Estimates for ideal, clean interfaces

crystal & functional & remark & work of separation [J/m²] \\
\hline
P63/mcm Zr5Al3C(0001) on P-3m1 BaMg2Bi2(0001) & ML-estimated r2SCAN+rVV10 & this method failed a lab check: work of separation & 2.36 \\
Tm$_{2}$O$_{2}$S (0001) covered by RuTe$_{2}$ (110) & ML-estimated r2SCAN+rVV10 & - & 0.56 \\